Values estimated by a neural network for known or invented materials (not simulated directly)

Q: What does ML-r2SCAN+rVV10 give for a (001)-oriented surface of Na2CaGeI3Cl3 in P21/m?
A: The ionization energy is 6.61 eV.